Surrogate-model predictions for known or invented materials (not simulated directly)

## film of NaBr(100) (Fm-3m) on SrSnO3(010) (Pnma)
ML-r²SCAN+rVV10 results
interface dipole potential: 0.23 eV

## film of Gd2O3(110) (Ia-3) on KNdTe2(10-14) (R-3m)
ML-r²SCAN+rVV10 results
interface dipole potential: -1.55 eV

## film of Co2MnAl(100) (Fm-3m) on KHgF3(100) (Pm-3m), fit 2
ML-r²SCAN+rVV10 results
interface dipole potential: -0.33 eV

## film of NbP(001) (I4_1md) on RhF3(10-14) (R-3c)
ML-r²SCAN+rVV10 results
interface dipole potential: -3.03 eV